Approximate values from a learned model for materials that may not exist (not simulated directly)

Within ML-r²SCAN, thorianite (ThO2) (300 K) is found to have a κ_ph with boundary scattering for 100 nm grains of 10.9 W/m-K. Within ML-r²SCAN, CaAlH5 (Pna21) (at 300 K) is found to have a κ_ph with boundary scattering for 100 nm grains of 3.34 W/m-K. Within ML-r2SCAN+U, Mg14NiCoO16 (Pmmm, #47) (300 K) is found to have a κ_ph with boundary scattering for 100 nm grains of 12.9 W/m-K. Zr2CoPdBi2 (I-42d) (at 300 K) was studied in ML-r²SCAN, where its κ_ph with boundary scattering for 100 nm grains equals 4.05 W/m-K. Within ML-r2SCAN+rVV10, PbGeS3 (P21, #4) (300 K) is found to have a κ_ph with boundary scattering for 100 nm grains of 0.62 W/m-K. Within ML-r²SCAN, AgFeS2 (I-42d, #122) (300 K) is found to have a κ_ph with boundary scattering for 100 nm grains of 0.87 W/m-K. CdZn2Te3 (Cc, #9) (300 K) was studied in ML-r2SCAN+rVV10, where its κ_ph with boundary scattering for 100 nm grains equals 2.54 W/m-K. Within ML-r²SCAN, Yb3YTmGa3O12 (Pnma, #62) (300 K) is found to have a κ_ph with boundary scattering for 100 nm grains of 2.98 W/m-K. Lu2NiTiO6 (P42/nnm) (at 300 K) was studied in ML-r2SCAN+U, where its κ_ph with boundary scattering for 100 nm grains equals 2.71 W/m-K. CoAlCrO4 (Imma, #74) (300 K) was studied in ML-r2SCAN+U, where its κ_ph with boundary scattering for 100 nm grains equals 15.2 W/m-K. SbON (R-3, #148) (300 K) was studied in ML-r²SCAN, where its κ_ph with boundary scattering for 100 nm grains equals 7.0 W/m-K. Within ML-r2SCAN+rVV10, KCuHfSe2S (Cmcm, #63) (300 K) is found to have a κ_ph with boundary scattering for 100 nm grains of 1.76 W/m-K. SrCsHoSe3 (P21/m) (at 300 K) was studied in ML-r²SCAN, where its κ_ph with boundary scattering for 100 nm grains equals 1.21 W/m-K. Sr14NiCoO16 (Pmmm, #47) (300 K) was studied in ML-r2SCAN+U, where its κ_ph with boundary scattering for 100 nm grains equals 2.42 W/m-K. Within ML-r2SCAN+rVV10, InSb3S6 (R3m, #160) (300 K) is found to have a κ_ph with boundary scattering for 100 nm grains of 1.02 W/m-K. Ca6Al2GeO11 (P21/c, #14) (300 K) was studied in ML-r²SCAN, where its κ_ph with boundary scattering for 100 nm grains equals 2.10 W/m-K. Within ML-r2SCAN+rVV10, NaAg7F8 (Pnma, #62) (300 K) is found to have a κ_ph with boundary scattering for 100 nm grains of 0.93 W/m-K. Na5VWS8 (P-4, #81) (300 K) was studied in ML-r²SCAN, where its κ_ph with boundary scattering for 100 nm grains equals 0.53 W/m-K. Within ML-r²SCAN, K3Eu(PO4)2 (P21/m) (at 300 K) is found to have a κ_ph with boundary scattering for 100 nm grains of 1.07 W/m-K. Ra2CaC12O12 (P42/mnm, #136) (300 K) was studied in ML-r²SCAN, where its κ_ph with boundary scattering for 100 nm grains equals 1.28 W/m-K. Within ML-r2SCAN+U, NiGaO3 (P-1, #2) (300 K) is found to have a κ_ph with boundary scattering for 100 nm grains of 8.2 W/m-K. SrB4Se7 (Pmn21, #31) (300 K) was studied in ML-r²SCAN, where its κ_ph with boundary scattering for 100 nm grains equals 1.75 W/m-K. Within ML-r²SCAN, Cu2Al2TeSe3 (C2) (at 300 K) is found to have a κ_ph with boundary scattering for 100 nm grains of 2.52 W/m-K. GeSb2Se4 (R3m, #160) (300 K) was studied in ML-r2SCAN+rVV10, where its κ_ph with boundary scattering for 100 nm grains equals 1.14 W/m-K. Within ML-r2SCAN+U, KBe2MoF8 (R-3, #148) (300 K) is found to have a κ_ph with boundary scattering for 100 nm grains of 1.28 W/m-K. Li7La8PaGe7O32 (Pnma, #62) (300 K) was studied in ML-r²SCAN, where its κ_ph with boundary scattering for 100 nm grains equals 1.81 W/m-K. Rb14Si7Sb2Se17 (P21/c, #14) (300 K) was studied in ML-r2SCAN+rVV10, where its κ_ph with boundary scattering for 100 nm grains equals 0.330 W/m-K. BiOBr (P4/nmm, #129) (300 K) was studied in ML-r2SCAN+rVV10, where its κ_ph with boundary scattering for 100 nm grains equals 2.77 W/m-K. CaSnF6 (R-3, #148) (300 K) was studied in ML-r2SCAN+U, where its κ_ph with boundary scattering for 100 nm grains equals 1.28 W/m-K. K2NiP2 (Cmcm) (at 300 K) was studied in ML-r²SCAN, where its κ_ph with boundary scattering for 100 nm grains equals 1.29 W/m-K. Within ML-r²SCAN, B2AsSb (P-4m2, #115) (300 K) is found to have a κ_ph with boundary scattering for 100 nm grains of 47 W/m-K. Within ML-r2SCAN+rVV10, Ag7TaS6 (Cmc21, #36) (300 K) is found to have a κ_ph with boundary scattering for 100 nm grains of 0.339 W/m-K.